Machine-learning estimates, not calculations

α-Al2O3 in R-3c, No. 167, tantalum–silicon defect pair (Ta_Al–Si_Al)
functional: estimated DFT-HSE06
remark: shallow levels aren't counted
(−2/−1) thermodynamic transition level above the valence band edge: 7.35 eV

wurtzite AlN, hafnium–arsenic defect pair (Hf_Al–As_N)
functional: surrogate DFT-HSE06
remark: shallow levels aren't counted
(0/+1) thermodynamic transition level below the conduction band edge: 1.03 eV

4H-SiC, magnesium–arsenic defect pair (Mg_Si–As_Si)
functional: ML-DFT-HSE06
pair binding energy (Fermi energy at mid-gap, positive if bound): 0.9 eV

ordered Hf0.5Zr0.5O2 in Pc, No. 7, lithium–tantalum defect pair (Li_i–Ta_Hf), an ordered alloy
functional: ML-predicted DFT-HSE06
pair binding energy (Ta_Hf^× + Li_i^• → (Ta_Hf–Li_i)^•, positive if bound): 0.17 eV

BN in F-43m, No. 216, rhenium–molybdenum defect pair (Re_B–Mo_B)
functional: ML-DFT-HSE06
pair binding energy (Fermi energy at mid-gap, positive if bound): 0.62 eV

rock salt MgO, boron–arsenic defect pair (B_Mg–As_O)
functional: ML-estimated DFT-HSE06
pair binding energy (As_O^••• + B_Mg^• → (As_O–B_Mg)^••••, positive if bound): 2.25 eV

diamond (C), nitrogen–nitrogen defect pair (N_i–N_C)
functional: surrogate DFT-HSE06
pair binding energy (neutral defects, positive if bound): 4.24 eV

o-HfO2 in Pca21, No. 29, oxygen–vacancy defect pair (O_i–Va_Hf)
functional: ML-estimated DFT-HSE06
pair binding energy (Va_Hf^× + O_i^•• → (Va_Hf–O_i)^••, positive if bound): 2.52 eV

m-ZrO2, yttrium–silver defect pair (Y_Zr–Ag_Zr)
functional: surrogate DFT-HSE06
remark: shallow levels aren't counted
(−1/0) thermodynamic transition level above the valence band edge: 0.88 eV

zinc blende InP in F-43m, No. 216, titanium–nitrogen defect pair (Ti_In–N_P)
functional: ML-DFT-HSE06
pair binding energy (N_P^× + Ti_In^× → (N_P–Ti_In)^×, positive if bound): 0.13 eV

α-quartz SiO2 in P3221, Ba on Si's site next to Sn on Si's site
functional: ML-DFT-HSE06
remark: shallow levels aren't counted
(−1/0) thermodynamic transition level above the valence band edge: 2.86 eV

rock salt ZrN, vacancy-mediated ruthenium diffusion on the nitrogen sublattice
functional: ML-predicted DFT-r2SCAN
migration barrier: 3.95 eV

InGaZnO4 in P2/m, No. 10, vacancy–germanium defect pair (Va_In–Ge_Zn), an ordered alloy
functional: ML-estimated DFT-HSE06
remark: shallow levels aren't counted
(−1/0) thermodynamic transition level above the valence band edge: 1.03 eV

zinc blende Si0.5Ge0.5, carbon–gold defect pair (C_Si–Au_Ge), an ordered alloy
functional: ML-predicted DFT-HSE06
remark: shallow levels aren't counted
(−1/0) thermodynamic transition level above the valence band edge: 0.36 eV

wurtzite GaN in P63mc, No. 186, yttrium–hafnium defect pair (Y_Ga–Hf_Ga)
functional: surrogate DFT-HSE06
pair binding energy (Hf_Ga^• + Y_Ga^× → (Hf_Ga–Y_Ga)^•, positive if bound): 0.07 eV

β-Ga2O3, interstitial tantalum diffusion, net charge +4
functional: ML-predicted DFT-HSE06
migration barrier: 1.55 eV